# Learned estimates of DFT results (not first-principles results)

Calculations on bilayer Lu2CCl2 with ML-r²SCAN+rVV10 (remark: this method failed a lab check) yield a work of separation of 0.236 J/m². Calculations on PbBi2Te2S2 in bilayer form with ML-r²SCAN+rVV10 (remark: this method failed a lab check) yield a work of separation of 0.291 J/m². With ML-r²SCAN+rVV10, we obtain for BaAs2F12 in bilayer form (remark: this method failed a lab check) a work of separation of 0.232 J/m². With ML-r²SCAN+rVV10, we obtain for SbI3 in bilayer form (remark: this method failed a lab check) a work of separation of 0.192 J/m².